Estimated by a model fitted to DFT

According to estimated r²SCAN+rVV10, the ZrNi3(0001) [P63/mmc]/BeO(0001)A [P63mc] interface (remark: this method failed a lab check: work of separation) has a work of interfacial separation of 1.88 J/m^2.